Every entry in this file is a machine-learned estimate of what the listed functional would return, not a calculated or measured result. Some random noise has been added.

Going by ML-estimated r²SCAN, the bulk-to-interface segregation energy for an interstitial molybdenum atom at the plane of contact between Cu and Si(001) (remark: an idealized interface) should be -1.36 eV.
ML-estimated HSE06 puts the binding energy (positive if they attract) (between neutral defects) for the Br–Pt complex (Br_Si–Pt_Si) in Si at 1.8 eV.
[ML-estimated r²SCAN] The minimum segregation energy (interface minus semiconductor interior, at the most favourable site) for beryllium at a site normally held by Si at the junction of amorphous La<sub>0.9</sub>Ga<sub>0.1</sub>O<sub>1.5</sub> and SiGe(001) (remark: an idealized interface; a learned potential made the glass) is -0.1 eV.
Within the ML-estimated HSE06 approximation, the association energy (neutral defects, energy released on pairing) for the (Sc_{Si} + Li_{i}) complex in zinc-blende SiGe (F-43m, cubic, an ordered alloy) takes the value 1.64 eV.
The entry for vanadium on the titanium site paired with iron on the strontium site in antiferrodistortive SrTiO₃ records the ML-estimated HSE06 binding energy (positive if they attract) (between neutral defects) as about 0.6 eV.
Estimated binding energy (positive if they attract) (between neutral defects) for a Cr_i-Se_Te pair in cubic CdTe (ML-estimated HSE06): 0.06 eV.
